Surrogate-model predictions

compound & space group & case & functional & remark & result \\
\hline
α-quartz GeO2 & P3121 & Cu atom at an interstitial site next to interstitial Cu & ML-predicted HSE06 & - & neutral complex dissociation energy 2.89 eV \\
Hf0.5Zr0.5O2 in hafnia's polar orthorhombic form, with Hf and Zr in alternate (001) planes & - & Fe on the Zr sublattice immediately neighbouring a single Cu atom replacing Hf & ML-HSE06 & - & reaction energy gain for Cu_Hf(-1) + Fe_Zr(0) → Cu_Hf–Fe_Zr(-1) 0.55 eV \\
β-Ga2O3 & - & interstitial C next to interstitial H & ML-predicted HSE06 & - & fixed-charge binding energy (q = +2) -0.19 eV \\
yttrium sesquioxide & Ia-3, No. 206 & migration of the vanadium interstitial, bixbyite, charge state 0 & surrogate r²SCAN & - & migration barrier 1.59 eV \\
ZnS & F-43m & Ga_int carrying total charge +3, zinc-blende & surrogate HSE06 & - & energy barrier for diffusion (excluding formation) 1.45 eV \\
ceria (CeO2) & Fm-3m & vacancy of Ce next to interstitial Ni & estimated HSE06 & - & neutral binding energy 5.42 eV \\
tungstenite (WS2) & P63/mmc & complex of the Re_W substitutional defect and the Te-on-S substitution at nearest-neighbour separation & surrogate HSE06 & shallow levels aren't counted & +1/0 level relative to the VBM 1.03 eV \\
diamond cubic Si & Fd-3m & complex of antimony replacing a silicon atom and a Cu_i interstitial & ML-HSE06 & shallow levels aren't counted & E(+2/+1) − E_VBM 0.63 eV \\
α-quartz SiO2 & - & selenium at an oxygen site beside nitrogen at an oxygen site & ML-HSE06 & - & binding energy associated with N_O(0) + Se_O(+1) → N_O–Se_O(+1) 1.76 eV \\
fluorite CaF2 & - & substitutional Te on the F sublattice paired with interstitial Co & ML-predicted HSE06 & shallow levels aren't counted & transition level above valence band (-1/-2) 8.66 eV \\
boron arsenide & F-43m & diffusion of interstitial vanadium, zinc-blende, 4+ charge state & ML-r2SCAN & - & migration barrier 2.48 eV \\
wurtzite AlN & - & Sn_Al substitution beside Sc substituting for Al & ML-estimated HSE06 & - & defect-pair binding energy for Sc_Al(0) + Sn_Al(+1) → Sc_Al–Sn_Al(+1) -0.02 eV \\